ML-r2SCAN+U predicts that Sr5(AsO4)3Cl (space group P63/m) has an average volume per atom of 16 Å³ per atom. ML-r2SCAN+rVV10 predicts that LiCrAgP3Se10 (space group P1) has a hole density-of-states effective mass of 2.8 mₑ. ML-r²SCAN gives ZrVGe2 (space group P4/nmm, no. 129) a largest sphere-integrated spin magnetic moment of 1.2 μB. ML-HSE06 + spin-orbit coupling gives Al0.25Ga0.75As/InAs on InP(110) a predicted Eg(InAs) of 0.35 eV. ML-r²SCAN gives ordered Ca0.4Ba0.6Ga0.2Al0.8 (space group P-4m2, no. 115) a bare Drude plasma energy of 2.3 eV. ML-r²SCAN gives ZnInScSe2S2 (space group C2, no. 5) a ΔE to next CB of 0.3 eV. ML-r2SCAN+rVV10 with HSE06 band edges predicts that P6/mmm YSi2(10-10) on R-3m MgGa2Se4(0001), fit 2 (remark: this method failed a lab check) has a p-type barrier height of 1.1 eV. ML-r2SCAN+rVV10 with HSE06 band edges gives the Mg_Ga defect in BaGaAlTe4 (space group P4/nbm, no. 125) (growth conditions most conducive to defect formation) (remark: further charges may be stable) a defect formation energy ΔHD,q (q = -1, EF = EV) of 1.3 eV.